Learned estimates of DFT results for known or invented materials.

Crystal & Functional & Remark & Unrelaxed work of separation [J/m²] \\
\hline
crystalline Re$_3$Cr–amorphous HfO$_2$ interface, with 2 interfacial O atoms per nm² & ML-DFT (r2SCAN) & a learned potential made the glass & 2.3 \\
Mg$_3$Zn–amorphous SiO$_2$ interface & ML-DFT (r2SCAN) & a learned potential made the glass & 1.1 \\
AuNb–amorphous HfO$_2$ interface & ML-DFT (r2SCAN) & a learned potential made the glass & 1.4 \\
Sc$_3$Co–amorphous ZrO$_2$ interface, with 4.5 interfacial O atoms per nm² & ML-DFT (r2SCAN) & a learned potential made the glass & 4.3 \\
Lu3Zr on amorphous Al2O3 & ML-DFT (r2SCAN) & a learned potential made the glass & 4.2 \\
VHf–amorphous ZrO$_2$ interface & ML-DFT (r2SCAN) & a learned potential made the glass & 4.4 \\
Cd$_3$Pd–amorphous Al$_2$O$_3$ interface & ML-DFT (r2SCAN) & a learned potential made the glass & 0.6 \\
PtSr–amorphous SiO$_2$ interface & ML-DFT (r2SCAN) & a learned potential made the glass & 1.7 \\
Zn$_3$Pt–amorphous ZrO$_2$ interface & ML-DFT (r2SCAN) & a learned potential made the glass & 1.2 \\
crystalline W$_3$AlC$_4$–amorphous Al$_2$O$_3$ interface & ML-DFT (r2SCAN) & a learned potential made the glass & 1.4 \\
SiTa–amorphous HfO$_2$ interface & ML-DFT (r2SCAN) & a learned potential made the glass & 1.8 \\
IrTc–amorphous HfO$_2$ interface, with 7 interfacial O atoms per nm² & ML-DFT (r2SCAN) & a learned potential made the glass & 2.4 \\
crystalline NbMgN$_2$–amorphous Al$_2$O$_3$ interface & ML-DFT (r2SCAN) & a learned potential made the glass & 1.5 \\
TaNi on amorphous HfO2 & ML-DFT (r2SCAN) & a learned potential made the glass & 3.0 \\
BaCr–amorphous SiO$_2$ interface & ML-DFT (r2SCAN) & a learned potential made the glass & 2.5 \\
crystalline TcAlN$_2$–amorphous ZrO$_2$ interface, with 7 interfacial O atoms per nm² & ML-DFT (r2SCAN) & a learned potential made the glass & 4.3 \\
Mn3W on amorphous SiO2 & ML-DFT (r2SCAN) & a learned potential made the glass & 1.6 \\
crystalline Mo$_3$Bi–amorphous HfO$_2$ interface, with 7 interfacial O atoms per nm² & ML-DFT (r2SCAN) & a learned potential made the glass & 2.3 \\
Sr$_3$Sn–amorphous Al$_2$O$_3$ interface & ML-DFT (r2SCAN) & a learned potential made the glass & 2.4 \\
crystalline Mo3AlC4 on amorphous ZrO2 & ML-DFT (r2SCAN) & a learned potential made the glass & 2.3 \\
Zr$_3$Ti–amorphous ZrO$_2$ interface & ML-DFT (r2SCAN) & a learned potential made the glass & 4.4 \\
Mn$_3$Hf–amorphous ZrO$_2$ interface & ML-DFT (r2SCAN) & a learned potential made the glass & 3.7 \\
largely disordered RhHf–amorphous ZrO$_2$ interface & ML-DFT (r2SCAN) & a learned potential made the glass & 4.4 \\
largely disordered LaPd–amorphous HfO$_2$ interface, with 7 interfacial O atoms per nm² & ML-DFT (r2SCAN) & a learned potential made the glass & 3.6 \\
Re3Os on amorphous HfSiO4 & ML-DFT (r2SCAN) & a learned potential made the glass & 1.4 \\
Cd$_3$Zr–amorphous Al$_2$O$_3$ interface & ML-DFT (r2SCAN) & a learned potential made the glass & 0.9 \\
NbV–amorphous HfO$_2$ interface, with 4.5 interfacial O atoms per nm² & ML-DFT (r2SCAN) & a learned potential made the glass & 3.2 \\
Ru$_3$Cu–amorphous Al$_2$O$_3$ interface, with 7 interfacial O atoms per nm² & ML-DFT (r2SCAN) & a learned potential made the glass & 1.7 \\
In$_3$Au–amorphous HfSiO$_4$ interface & ML-DFT (r2SCAN) & a learned potential made the glass & 0.3 \\
Si$_3$Re–amorphous HfO$_2$ interface & ML-DFT (r2SCAN) & a learned potential made the glass & 1.9 \\
Rh$_3$Ta–amorphous SiO$_2$ interface & ML-DFT (r2SCAN) & a learned potential made the glass & 0.8 \\
Cd$_3$Al–amorphous HfO$_2$ interface & ML-DFT (r2SCAN) & a learned potential made the glass & 1.1 \\